Learned estimates of DFT results for real and hypothetical materials (not calculations)

[ML-r2SCAN+rVV10] rhombohedral ScHfN2 [R-3m]: intraband plasma frequency = 6.8 eV
[ML-r2SCAN meta-GGA] Sn2Pt4GeSi [Amm2]: G-modulus = 51 GPa
[ML-r2SCAN meta-GGA] hexagonal SrPtO3 [P6_3mc]: static dielectric constant κ = 11
[ML-r2SCAN meta-GGA] monoclinic Na2MgSiSeS3(131) [Cm]: r2SCAN-calculated sulfur adsorption energy ΔE_S = 0.2 eV
[ML-r2SCAN meta-GGA] monoclinic CaPa3Tc2Sn4Rh2 [Cm]: predicted energy gap = 0.0 eV
[ML-r2SCAN meta-GGA] orthorhombic GdDyPt16 [Immm]: G-modulus = 64 GPa
[ML-r2SCAN+rVV10 with HSE06 band edges] Cu3Au(111)/litharge-type PbO(001): n-type Schottky barrier = 0.8 eV
[ML-r2SCAN meta-GGA] Zr3Au contact on c-BN(001): interface energy = 2.5 J m⁻²
[ML-HSEsol] AgMg26Se26Br [F-43m]: E_f = -1.4 eV/atom
[ML-r2SCAN meta-GGA] cubic MnZn2 [Fd-3m]: E_f = -0.1 eV/atom
[ML-r2SCAN meta-GGA] La5YZn3Fe3Ge8 [Pm]: G-modulus = 47 GPa
[ML-r2SCAN with HSE06 band edges] MgAg contact on AlN(000-1) (remark: this method failed a lab check): n-type Schottky barrier = 2.3 eV